According to ML-DFT-HSE06, ZnHf(AsO₄)₂ (space group I4̄m2, #119) has a refractive index of 1.88.
According to ML-r2SCAN+rVV10, C₉H₁₃N₃O (space group P1̄, #2) has a cohesive energy of 4.66 eV/atom.